Q: What does ML-DFT-r2SCAN give for a pair of Fe_Mo and Mo_Fe antisite defects in Mo₂FeSi₂ [P4/mbm, no. 127] (charge: 0)?
A: The site-exchange energy for two neighboring atoms is 1.14 eV.

Task: estimate the ML-r2SCAN+rVV10 result for Sn₃B₂Sb₃As₃ [P6/mmm, no. 191].
Answer: enthalpy of formation 0.07 eV/atom

Q: What does ML-DFT-r2SCAN give for the (100) surface of NbV2N6 [P42/mnm]?
A: The work function is 5.50 eV.

Task: estimate the ML-r2SCAN+rVV10 result for the (110) face of La₄BiTeS₂ [Imma, no. 74].
Answer: work function 2.87 eV

Q: What does an ML model of a dielectric-dependent hybrid+SOC give for the junction between SrₓPb₁₋ₓTiO₃ (x = 0.5) and NaSbO₃, strained to AgNbO₃ (001) (remark: this method failed a lab check)?
A: The valence band offset of Sr₀.₅Pb₀.₅TiO₃ with respect to NaSbO₃ is 1.84 eV.

Task: estimate the ML model of a dielectric-dependent hybrid+SOC result for the junction between β-(AlₓGa₁₋ₓ)₂O₃ (x = 0.75) and β-Al₀.₇₅In₀.₅Ga₀.₇₅O₃, strained to β-Al₁.₂₅Ga₀.₇₅O₃ (010) (remark: this method failed a lab check).
Answer: valence band offset of β-Al₁.₅Ga₀.₅O₃ with respect to β-Al₀.₇₅In₀.₅Ga₀.₇₅O₃ -0.28 eV

Q: What does ML-DFT-r2SCAN give for Cd₂Nb₂S₇ [Ima2, no. 46]?
A: The m_h* is 1.42 mₑ.

Task: estimate the ML-r2SCAN with HSE06 band edges result for interstitial Li in Sr2Si [Pnma] (remark: further charges may be stable).
Answer: (0/+) donor level above the valence band 0.80 eV